rock-salt LiF (100) grown on monoclinic Ir<sub>4</sub>Si<sub>5</sub> (10-1) by ML-r²SCAN+rVV10 (remark: this method failed a lab check) → W<sub>sep</sub> 0.51 J/m^2
cubic ScN (100) grown on fluorite CaF<sub>2</sub> (111) by ML-r²SCAN+rVV10 (remark: this method failed a lab check) → W<sub>sep</sub> 0.71 J/m^2